Neither calculated nor measured, every value below is a machine-learned model's estimate of what the named method would find. Some random noise has been added.

Method: ML-estimated HSE; property: interstitial trapping energy; structure: a vacant site bordered by one Ga in substitutional positions in diamond-cubic Ge (Fd-3m) after capturing a single platinum interstitial (remark: all defects neutral); value: 4.1 eV.
The short answer is that the ML-estimated HSE binding energy (positive if bound) for neutral defects for the B(Ge)–Cr(Ge) center in diamond-cubic Ge is 0.2 eV.
The interstitial-to-cluster binding energy for the complex formed when a single fluorine interstitial joins a vacancy decorated with three Sb on adjacent substitutional sites in diamond-cubic Ge (Fd-3m, no. 227) (remark: all defects neutral), according to ML-estimated HSE, is about 1.7 eV.
For the E_b for neutral defects (positive if bound) for Sc on Si's site next to Sr on Si's site in diamond cubic Si (Fd-3m), the ML-estimated HSE value is 2.4 eV.
Density functional theory with ML-estimated HSE puts the binding energy E_b (> 0 is attractive) for neutral pair from neutral constituents for the Sc–F complex (Sc_Si–Fᵢ) in diamond cubic elemental silicon (#227) at 2.0 eV.
At the ML-estimated HSE level, the binding energy (positive = bound) for neutral defects for the copper-selenium pair (Cu_i–Se_Ge) in germanium is 0.9 eV.
The ML-estimated HSE number for the pairing energy (neutral pair from neutral constituents, energy released on pairing) of Nb on Si's site next to Te on Si's site in diamond cubic Si (Fd-3m) is 1.6 eV.
Within the ML-estimated HSE approximation, the binding energy (positive if they attract) (between neutral defects) for the complex formed by the titanium interstitial and the chlorine interstitial in α-Ge takes the value 0.43 eV.
Result for a monovacancy with two B substituted in its first shell in diamond cubic Si (Fd-3m) with molybdenum at an interstitial site attached, ML-estimated HSE level, sequential binding energy (energy with which the preformed neutral cluster holds one further neutral interstitial): about 3.7 eV.
For substitutional Pt next to substitutional C in diamond-cubic Ge (Fd-3m), the Eb for neutral pair from neutral constituents (positive = bound) expected from ML-estimated HSE is 0.4 eV.
Our ML-estimated HSE estimate of the pair binding energy (neutral pair from neutral constituents, positive = bound) for Ta on Si's site next to interstitial Na in diamond cubic Si (Fd-3m) is 1.42 eV.
For the total binding energy for the vacancy-dopant cluster Si3GaV in diamond-cubic Ge (remark: all defects neutral), the ML-estimated HSE value is 0.8 eV.
For the defect in Si made by adding an extra hydrogen atom between lattice sites to a vacant site bordered by four Ga in substitutional positions, ML-estimated HSE gives the trapping energy (energy released when the neutral cluster binds one more neutral interstitial) as about 2.2 eV.
When the complex formed by a Ni interstitial defect and a Ni substitutional on Si in zinc-blende GeSi (an ordered alloy) is treated with ML-estimated HSE, the binding energy (positive if they attract) (between neutral defects) is 1.8 eV.
For a pair made of Si-site Br and Si-site Au in zincblende SiGe (ordered alloy structure), the binding energy (positive if they attract) (between neutral defects) at the ML-estimated HSE level of theory is 1.5 eV.
Density functional theory with ML-estimated HSE puts the pairing energy for neutral defects (energy cost of separating the pair) for In_Ge–Zr_Ge in zinc-blende Si₀.₅Ge₀.₅ (compositionally ordered alloy) at 0.56 eV.
Note that the ML-estimated HSE E_bind (neutral pair from neutral constituents, energy cost of separating the pair) for the As_Si–Fe_i pair in silicon is about 0.2 eV.
